# Predictions of a model fitted to DFT for known or invented materials (not calculations)

According to ML-HSE06 + spin-orbit coupling, In0.9375Ga0.0625As/In0.3125Al0.6875As0.25Sb0.75 on InP(110) (remark: this method failed a lab check) has a VBM of In0.9375Ga0.0625As relative to In0.3125Al0.6875As0.25Sb0.75 of -0.4 eV.
At the ML-HSE06 + spin-orbit coupling level, the AlGaN (Al fraction 0.4375)/In0.25Al0.6875Ga0.0625N heterojunction, strained to Al0.1875Ga0.8125N (0001) (remark: this method failed a lab check) shows a VBM of Al0.4375Ga0.5625N relative to In0.25Al0.6875Ga0.0625N of -0.2 eV.
At the ML-HSE06 + spin-orbit coupling level, the AlAsSb (Sb fraction 0.75)/In0.875Ga0.125As0.3125P0.6875 heterojunction, strained to InP (001) (remark: this method failed a lab check) shows a VBM of AlAs0.25Sb0.75 relative to In0.875Ga0.125As0.3125P0.6875 of 0.5 eV.
At the ML-HSE06 + spin-orbit coupling level, the InAlAs (In fraction 0.4375)/HgZnTe (Hg fraction 0.0625) heterojunction, strained to InP (110) (remark: this method failed a lab check) shows a VBM of In0.4375Al0.5625As relative to Hg0.0625Zn0.9375Te of -0.5 eV.
According to ML-HSE06 + spin-orbit coupling, the InAsSb (Sb fraction 0.125)/InAlSb (In fraction 0.25) heterojunction, strained to GaSb (001) (remark: this method failed a lab check) has a VBM of InAs0.875Sb0.125 relative to In0.25Al0.75Sb of -0.3 eV.
At the ML-HSE06 + spin-orbit coupling level, GaAs0.5P0.5/In0.8125Al0.1875Sb on In0.875Al0.125Sb(001) (remark: this method failed a lab check) shows a VBM of GaAs0.5P0.5 relative to In0.8125Al0.1875Sb of 0.1 eV.
At the ML-HSE06 + spin-orbit coupling level, the In0.625Al0.1875Ga0.1875As/Al0.0625Ga0.9375As0.125Sb0.875 heterojunction, strained to In0.625Al0.375As (001) (remark: this method failed a lab check) shows a VBM of In0.625Al0.1875Ga0.1875As relative to Al0.0625Ga0.9375As0.125Sb0.875 of -0.8 eV.
At the ML-HSE06 + spin-orbit coupling level, the InAsSb (Sb fraction 0.125)/InAlAs (In fraction 0.75) heterojunction, strained to AlAs0.9375Sb0.0625 (001) (remark: this method failed a lab check) shows a VBM of InAs0.875Sb0.125 relative to In0.75Al0.25As of 0.4 eV.